Formula, Symmetry, Functional, Static k value
CaGe₅P₆Se₁₇S, "Pc, monoclinic", ML-r2SCAN and r2SCAN+rVV10, 13.7
Tl₂Ca₄Te₅, "P3̄m1, trigonal", ML-r2SCAN+U and HSE06, 16.6
HfTiO4, P-4m2, ML-r2SCAN meta-GGA, 46.4
NiFe₂Ti₃(PO₄)₆, "R3, rhombohedral", "ML-r2SCAN+U, with HSE06's ε∞", 10.9
Zr₁₀Al₄TePdO₃₀, "P2₁/c, monoclinic", ML-r2SCAN+U and HSE06, 22.4
Sr₂HfMnP₄O₁₆, "R3̄, rhombohedral", ML-r2SCAN+U and HSE06, 12.3
Na2Ge2Se5, P1, ML-r2SCAN meta-GGA, 10.0
Sr6CdSn(AlO3)6, R-3, ML-r2SCAN meta-GGA, 11.5
SrCaY₂F₁₀, "P1, triclinic", ML-r2SCAN+U and HSE06, 10.0
SrCa₅Te₆, "C2/m, monoclinic", ML-r2SCAN and r2SCAN+rVV10, 11.1
NaSrLaF₆, "P3, trigonal", ML-r2SCAN meta-GGA, 10.6
Y₁₄Sc₈SbAsN₂₄, "P2₁, monoclinic", ML-r2SCANh, 41.6
Cd7AlP16, P1, ML-r2SCANh, 10.8
FePO₄, "Pnma, orthorhombic", ML-r2SCAN+U and HSE06, 10.4
Li₂RaGeS₄, "I4̄2m, tetragonal", ML-r2SCAN meta-GGA, 8.9
Ba₄Ge₁₁O₂₆, "P1, triclinic", ML-r2SCANh, 10.7